Surrogate-model predictions

According to ML-estimated r²SCAN+rVV10, Ta4N5(001) grown on PaN(100) has a work of interfacial separation of 3.11 J/m².
According to ML-estimated r²SCAN+rVV10, Fm-3m Pb(111) on R-3m TlBiS2(10-14) (remark: this method failed a lab check: work of separation) has a work of interfacial separation of 0.65 J/m².